Estimates, from a fitted model

# ML-estimated melting point T_m [K]; ML-estimated characteristic Debye temperature [K]
RbCaI$_{3}$: 845, 120
CsAl$_{2}$AgSe$_{4}$: 1146, 170
LiSmF$_{4}$: 1109, 370
Ba$_{2}$Nd$_{2}$In$_{4}$Ge$_{2}$S$_{15}$: 1304, 250
Cs$_{4}$Ba$_{3}$Tl$_{2}$Cl$_{16}$: 804, 140
InZr: 1848, 310
GdBiO3: 1687, 280
Sr26Pd8In9 (P4/mbm): 1003, 180